CoPtGa₂O₆ (cobalt platinum gallium oxide) (space group C2/c), (311̄) facet, from the bulk band edges; ML-r2SCAN+U; valence band maximum below the vacuum level: 6.40 eV
Sb (space group R-3m), dilute Ru solute; ML-r2SCAN+rVV10; solution energy E_sol (elemental solute reference): 1.32 eV
K₃Y₃GeW₇O₂₈ (space group P2₁/c), temp. 300 K; ML-r2SCAN meta-GGA; lattice thermal conductivity κ_pure of isotopically pure material: 0.83 W/m-K
Zr₁₀Ni₃Si₃₀ (zirconium nickel silicide) (space group R3̄m), (0001) facet; ML-r2SCAN meta-GGA; nitrogen adsorption energy calculated with the r²SCAN functional: -0.54 eV
HfPt₃/diamond(100) Schottky contact; ML-r2SCAN with HSE06 band edges (remark: this method failed a lab check); Schottky barrier to the conduction band: 4.39 eV
Cs₃VF₈ (cesium vanadium fluoride) (space group P6₃mc); ML-r2SCAN+U (remark: without LO-TO splitting); ω_max(Γ): 640 cm-1
TiAl₂/O-terminated diamond(100) Schottky contact; ML-r2SCAN with HSE06 band edges (remark: this method failed a lab check); Schottky barrier to the conduction band: 3.00 eV
amorphous tantalum silicon oxide (Si/(Ta+Si) = 0.29); ML-r2SCAN+rVV10 (remark: a learned potential made the glass); energy of formation from the elements: -3.00 eV per atom
TiPt3 on Si(001); ML-r2SCAN with HSE06 band edges (remark: this method failed a lab check); Schottky barrier to the conduction band: 0.61 eV
Sr₄As₂O (space group I4/mmm), oxygen monovacancy; ML-HSE06 hybrid DFT (remark: further charges may be stable); E(0/+) - E_VBM: 1.53 eV
Ga₀.₃₇₅In₀.₆₂₅As/Ga₀.₈₁₂₅Al₀.₁₈₇₅Sb heterostructure on a (001) In₀.₇₅Al₀.₂₅As substrate; ML-HSE06 with spin–orbit coupling (remark: this method failed a lab check); valence-band edge of In₀.₆₂₅Ga₀.₃₇₅As above that of Al₀.₁₈₇₅Ga₀.₈₁₂₅Sb: -0.61 eV
LaYN2 (space group P4/mbm); ML-r2SCAN meta-GGA; electronic dielectric permittivity εel (r2SCAN meta-GGA): 9.6
a-SiYON (30.3 at.% Si, 8.5 at.% Y, 36.7 at.% O and 24.5 at.% N); ML-r2SCAN meta-GGA (remark: a learned potential made the glass); estimated band gap including tail states: 3.53 eV
C₂₈H₂₂Cd₃O₂₀P₄ (space group P1̄); ML-r2SCAN+rVV10; effective mass (holes): 8.1 m_0
Zr₂Pd₂Au intermetallic (space group Cmcm), (010) facet; ML-DFT (PBEsol); workfunction: 4.28 eV
LiCoSi₂O₆ (space group C2/c); ML-r2SCAN meta-GGA; G-modulus: 90 GPa
BeTeO4 (space group C2/m); ML-r2SCAN meta-GGA (remark: without LO-TO splitting); ω_max(Γ): 936 cm-1
(11̄0)-oriented Cs₃CuU₄V₄O₂₄ surface (space group P1), from the bulk band edges; ML-r2SCAN meta-GGA; valence band maximum below the vacuum level: 5.52 eV
rhombohedral Pt₂Te₃(0001) deposited on orthorhombic Sr₂SnS₄(010); ML-r2SCAN+rVV10 (remark: this method failed a lab check); separation work: 0.33 J m⁻²
(201̄)-oriented PtGeO₄ surface (space group C2/m), from the bulk band edges; ML-r2SCAN meta-GGA; valence band maximum below the vacuum level: 7.82 eV
NiAl(110) contact to 1L α-In₂Se₃ (octahedral In down); ML-r2SCAN+rVV10 with HSE06 band edges (remark: this method failed a lab check); Schottky barrier to the conduction band: -0.15 eV
Cd₂NbN₃ (cadmium niobium nitride) (space group Cc); ML-r2SCAN, quasi-harmonic to first order; r²SCAN orientation-averaged coefficient of linear thermal expansion at 300 K: 4.0 ppm/°C
V₃B₂N (space group P4₁32); ML-r2SCAN meta-GGA (remark: without LO-TO splitting); ω_max(Γ): 783 cm-1
amorphous Sb41S10Se49; ML-r2SCAN+rVV10 (remark: a learned potential made the glass); energy of formation from the elements: -0.17 eV per atom